This document contains no calculations or measurements, only machine-learned estimates of what each named method would give. Some random noise has been added.

What does estimated HSE06 give for the interstitial trapping energy of the Bi2V complex in diamond-cubic germanium after capturing an extra lithium atom between lattice sites (remark: all defects neutral)? about 0.93 eV.
According to estimated r²SCAN, the film-substrate work of separation (including relaxation, with the impurity remaining on the surface where it is more stable) for O-terminated delafossite-type PtCoO2 (0001) coated with Au (111), with boron at an areal density of 12.5 nm^-2 at the boundary (remark: not checked against measurements) equals 1.4 J/m^2.
We consider the Ag_i defect added to a complex of one vacancy and one In on adjoining lattice sites in diamond cubic elemental silicon, for which the estimated HSE06 capture energy (drop in energy on adding one neutral interstitial to the neutral cluster) is 3.6 eV.
The predicted pair binding energy (neutral pair from neutral constituents, isolated defects minus complex) for the barium–silicon complex (Ba_Zr–Si_Hf) in ordered Hf0.5Zr0.5O2 (Pc, ordered arrangement of the alloy atoms), using estimated HSE06, is 1.3 eV.
System: substitutional aluminum on the Si site at the buried interface of Ir (fcc)-covered Si (110) (remark: an idealized interface); functional: estimated r²SCAN; segregation energy: -1.8 eV.
When W (110) on B-terminated aluminium diboride-type ScB2 (11-21) with a sheet density of 6.0e14 sulfur atoms per cm² between them (remark: not checked against measurements) is treated with estimated r²SCAN, the work of separation after relaxation is 1.8 J/m^2.
The estimated r²SCAN+rVV10 relaxed work of separation for Os (0001) in contact with CrB-type VB (111) across an interface containing an amount of boron equivalent to 0.56 ML (remark: this method has passed no lab check, and failed one on pairs that react) is 5.4 J/m^2.
[estimated r²SCAN] The segregation energy per dopant atom for a-Al2O3 on Si (001) with a substitutional gallium atom at the interface (remark: an idealized interface; a learned potential made the glass) is 0.1 eV.
Next is a F–Ga defect pair (F(As)–Ga(Al)) in B3 AlAs, where estimated HSE06 puts the complex binding energy (neutral defects, isolated defects minus complex) at 0.7 eV.
